## orthorhombic PdSi(011) on an orthorhombic SrZnO₂(001) substrate
ML-r²SCAN+rVV10 with HSE06 band edges results
remark: this method failed a lab check
electron barrier: 0.5 eV

## YHf6N8 [Fm-3m], (110) surface
ML-r2SCAN results
work function: 2.6 eV

## interface between RhSb and InAlP₂(110)
ML-r²SCAN with HSE06 band edges results
remark: this method failed a lab check
electron barrier: 1.2 eV

## monoclinic Gd2 Pt1 Si2 [C2/m, No. 12], (001)-oriented surface
ML-r2SCAN results
work function: 3.3 eV

## junction between InₓAl₁₋ₓN (x = 0.3125) and AlₓGa₁₋ₓN (x = 0.375) on a (0001) AlN substrate
ML-HSE06 + spin-orbit coupling results
remark: this method failed a lab check
hole barrier from the first layer into the second: 0.4 eV

## LaCuO2 [R-3m], Ni on Cu's site, in the growth that favours it most
ML-r²SCAN with HSE06 band edges results
remark: further charges may be stable
formation energy with Fermi level in mid gap: 1.4 eV

## NaSbTeS [R3m], (10-11) surface
ML-r²SCAN+rVV10 results
surface energy: 0.4 J/m2

## junction between AlₓGa₁₋ₓAs (x = 0.625) and In₀.₁₂₅Ga₀.₈₇₅As₀.₇₅Sb₀.₂₅ on a (001) InP substrate
ML-HSE06 + spin-orbit coupling results
remark: this method failed a lab check
electron barrier from the first layer into the second: -0.5 eV

## Zr3Hf on amorphous SiO2
ML-r2SCAN results
remark: a learned potential made the glass
unrelaxed work of separation: 3.2 J/m²

## tetragonal tin [I4₁/amd, No. 141], dilute limit of Cu doping
ML-r2SCAN results
heat of solution from its element: 0.7 eV

## R-3 CaSnO3(0001) on Pm-3m SrTiO3(100)
ML-r²SCAN+rVV10 with HSE06 band edges results
valence offset (film less substrate): -0.9 eV

## SnMo₆S₈ Chevrel phase
ML-r2SCAN results
predicted band gap: 0.0 eV

## amorphous 75.7SiO₂–13Nb₂O₅–11.3ZrO₂ (mol%)
ML-r²SCAN+rVV10 results
remark: a learned potential made the glass
formation energy: -3.0 eV/atom

## amorphous 60.1SiO₂–28.7Al₂O₃–11.2P₂O₅ (mol%)
ML-r²SCAN with HSE06's shift results
remark: a learned potential made the glass; this method failed a lab check
predicted Tauc gap: 6.8 eV

## amorphous In61Zn23Sn16 oxide
ML-r²SCAN+rVV10 results
remark: a learned potential made the glass
density: 6.6 g/cm³

## Mg(0001) in contact with NaF(110) (rock salt structure)
ML-r²SCAN+rVV10 results
remark: this method failed a lab check
work of separation: 0.6 J/m²